{"compound": "Ba8Tm8AlIn4Ga", "space_group": "Immm", "method": "ML-DFT (r2SCAN)", "bulk modulus K [GPa]": 28}